## Fe in Im-3m, dilute La solute
ML-r²SCAN results
ΔH$_{sol}$ (elemental solute reference): 3.83 eV

## Rh in Fm-3m, dilute Cu solute
ML-r²SCAN results
ΔH$_{sol}$ (elemental solute reference): 0.30 eV